* Sr3TeS2 (100) (Immm, #71): ML-r2SCAN ionization energy 4.53 eV
* ZnGeO3 (2-1-14) (P3_112, #151): ML-r2SCAN ionization energy 7.23 eV
* NiHg2F6 (10-11) (P321, #150): ML-r2SCAN ionization energy 7.49 eV
* Ga2SiS (118) (P-4m2, #115): ML-r2SCAN ionization energy 5.16 eV
* Mg4Nb2WO12 (10-17) (R-3, #148): ML-r2SCAN ionization energy 7.21 eV
* Cs3TaTe4 (100) (I-43m, #217): ML-r2SCAN+rVV10 ionization energy 4.57 eV
* BeB2Te4 (100) (I-4, #82): ML-r2SCAN ionization energy 5.05 eV
* Ag2Zn2ThSiO4(PO4)2 (110) (C2/c, #15): ML-r2SCAN ionization energy 6.01 eV
* KSiON (100) (P2_12_12_1, #19): ML-r2SCAN ionization energy 2.79 eV
* BeHgPb3S8 (10-12) (P-6, #174): ML-r2SCAN ionization energy 5.24 eV
* Sr2Sc2Ga2B2O11 (010) (Imm2, #44): ML-r2SCAN ionization energy 6.02 eV
* C16H19NO (10-2) (P-1, #2): ML-r2SCAN ionization energy 5.05 eV
* Cs3TlW2S8 (11-20) (P-3m1, #164): ML-r2SCAN ionization energy 5.57 eV
* LiClO3 (Pnma), (010) surface: ML-r2SCAN ionization energy 7.62 eV
* Zn2GeSiAs4 (101) (I-4, #82): ML-r2SCAN+rVV10 ionization energy 5.04 eV
* Ge2Fe2O7 (110) (Cmc2_1, #36): ML-r2SCAN+rVV10 ionization energy 7.19 eV
* Li5AlSe4 (001) (P2_1/m, #11): ML-r2SCAN ionization energy 5.12 eV
* RbInO2 (210) (Pna2_1, #33): ML-r2SCAN ionization energy 4.00 eV
* AlCdGaNiO5 (011) (P-1, #2): ML-r2SCAN ionization energy 5.40 eV
* CaHfWO6 (310) (Pna2_1, #33): ML-r2SCAN ionization energy 6.61 eV
* LiNbO3-type GeMgO3 (11-20): ML-r2SCAN ionization energy 7.46 eV
* Ba2Sr(O2)3 (100) (I4/mmm, #139): ML-r2SCAN+rVV10 ionization energy 4.21 eV
* Ga2GeSe (100) (Pna2_1, #33): ML-r2SCAN ionization energy 5.00 eV
* SrAg2F6 (011) (P2_1/m, #11): ML-r2SCAN ionization energy 7.46 eV
* BeB2C2 (110) (I-42d, #122): ML-r2SCAN ionization energy 5.06 eV
* KSnPS4 (P21), (102) surface: ML-r2SCAN ionization energy 5.11 eV
* Rb2NaWF6 (211) (Fm-3m, #225): ML-r2SCAN+rVV10 ionization energy 3.11 eV
* LaBr2F (001) (I4/m, #87): ML-r2SCAN+rVV10 ionization energy 7.71 eV
* TaHS2 (C2/m), (110) surface: ML-r2SCAN+rVV10 ionization energy 6.33 eV
* SnOClH (100) (Pnma, #62): ML-r2SCAN+rVV10 ionization energy 6.12 eV
* HgC12F23 (10-1) (P-1, #2): ML-r2SCAN ionization energy 7.12 eV
* Fe3ZnAs2O9 (01-12) (P-3m1, #164): ML-r2SCAN ionization energy 4.64 eV